Calculated results with some random noise added

[approximate r²SCAN] 3C-SiC, B hopping between interstitial positions, q=+3: E_mig for 3D diffusion = 3.04 eV
[approximate r²SCAN] La2O3 (P-3m1), Na migration by the interstitial mechanism, hexagonal, charge +1: migration energy for two-dimensional diffusion in the (0 0 1) plane = 1.72 eV